Estimated by a model fitted to DFT

compound & space group & system & functional & remark & transition level above valence band (+2/+1) [eV] \\
\hline
polar orthorhombic HfO2 & Pca21 & cobalt atom at an interstitial site beside sulfur on the oxygen site & ML-predicted HSE06 & shallow levels aren't counted & 2.79 \\